Estimates, from a fitted model

Columns: ML-estimated thermal conductivity [W/(m K)]; ML-estimated enthalpy of formation ΔH_f [eV/atom]; ML-estimated melting point [K]; ML-estimated volume modulus [GPa]
Tb₂Y₂Ho₂Si₆O₂₁ = 3.3 -3.57 2100 154
Nb₄VSe₈ = 2.0 -1.03 1600 86
Tl₃Te₃As = 0.37 -0.22 570 18.0
Hf₂Y₂Mn₂O₉ = 3.6 -3.40 2100 151
NaEr₂Ag₃Te₅ = 0.61 -0.90 1200 41.5
NaY(MoO₄)₂ = 3.0 -2.53 1400 86
Zr₁.₁₂Ir₀.₉₈Al₀.₀₇₂Sb₀.₈₂₈ = 4.9 -0.94 2100 163
LiNd₃AlBO₈ = 2.2 -3.45 1800 139
rhombohedral Na₂ZrTeO₆ (space group R3, #146) = 3.6 -2.31 1800 130
NdOsSb = 6.3 -0.64 2000 120
Na₆W₃Cl₄O₂₆ = 1.4 -1.04 610 27.5
K₀.₀₀₅InCu₀.₈₈Ag₀.₀₉₅Te₂ = 2.5 -0.33 1000 40.9
KPbBr3 = 0.35 -1.39 670 16.6
K₂Na₂SnSe₄ = 0.77 -1.12 940 17.2
trigonal EuFe₂Sb₂ (space group P3̄m1, #164) = 2.6 -0.46 1300 38.0
KReO₂F₄ = 1.2 -2.27 550 16.7